Estimates for ideal, clean interfaces

With ML-predicted r²SCAN+rVV10, we obtain for tetragonal HfSiS (001) deposited on hexagonal Ti<sub>3</sub>Se<sub>4</sub> (11-20) a work of separation per unit area of 0.44 J/m^2.
With ML-predicted r²SCAN+rVV10, we obtain for hexagonal La (0001) deposited on hexagonal WSe<sub>2</sub> (0001) (remark: this method failed a lab check: work of separation) a work of separation per unit area of 1.1 J/m^2.
Calculations on hexagonal Hf (10-11) deposited on tetragonal FePt (001) with ML-predicted r²SCAN+rVV10 yield a work of separation per unit area of 5.08 J/m^2.
With ML-predicted r²SCAN+rVV10, we obtain for P4132 Mo3Al2C(110) on Pm-3m Ca3BiN(110) (remark: this method failed a lab check: work of separation) a work of separation per unit area of 2 J/m^2.